Machine-learning estimates, not calculations

bulk hexagonal BN, 0 state of the interstitial Co atom by surrogate r2SCAN → migration barrier 0.1 eV
crystalline InGaZnO4, with Ga and Zn ordered in rows, nearest-neighbour pair of the F_i defect and one W atom in place of a host In atom by ML-estimated HSE06 → defect-pair binding energy for W_In(+3) + F_i(-1) → W_In–F_i(+2) 1.3 eV
polar orthorhombic HfO2 [Pca21], one W atom in place of a host Hf atom as a nearest neighbour of La occupying one Hf site by surrogate HSE06 (remark: shallow levels aren't counted) → energy of the +2/+1 transition above the valence band top 0.45 eV
β-Si3N4, O in place of one N atom next to a Fe_i interstitial by ML-estimated HSE06 → pair binding energy at total charge -2 1.94 eV
bixbyite In2O3 [Ia-3], B_In substitution paired with substitutional B on the In sublattice by surrogate HSE06 → binding energy (positive if they attract) (between neutral defects) 0.19 eV
TiO2, F atom at an interstitial site carrying total charge +1, anatase by ML-r2SCAN → energy barrier for diffusion (excluding formation) 1.63 eV
wurtzite ZnO [P63mc], Cl_O-Se_O pair by estimated HSE06 → binding energy (positive if they attract) (between neutral defects) -0.04 eV
diamond, Ru_i [+2] by ML-estimated r2SCAN → energy barrier for diffusion (excluding formation) 3.28 eV